ML estimates (not calculations)

## SrCuO3 (Pnma), for T = 300 K
ML-r2SCAN results
phonon frequency below which 90% of the heat is carried: 225 cm-1

## barium orthoarsenate (Ba3(AsO4)2) (R-3m), for T = 300 K
ML-r2SCAN results
phonon frequency below which 90% of the heat is carried: 218 cm-1